Surrogate-model predictions

Crystal & Functional & Work of separation [J/m²] \\
\hline
Pt₂Si(112)/Nb₂GaC(0001) interface & ML-r2SCAN+rVV10 & 4.63 \\